Q: What does ML-DD-r2SCANH with spin-orbit coupling give for samarium gallium sulfide (Sm₃GaS₆) (Cmc2₁) (remark: 4f levels left out)?
A: The DD-r²SCANH direct–fundamental gap difference Eg,dir − Eg is 0.052 eV.

Q: What does ML-DD-r2SCANH with spin-orbit coupling give for scandium tungsten oxide (Sc₂WO₆) (P2/c)?
A: The DD-r²SCANH direct–fundamental gap difference Eg,dir − Eg is 0.040 eV.